# Surrogate-model predictions (not first-principles results)

At the ML-r2SCAN level, tetragonal CuPd4La2Sb3 in P-4m2 shows a predicted bandgap of 0.00 eV.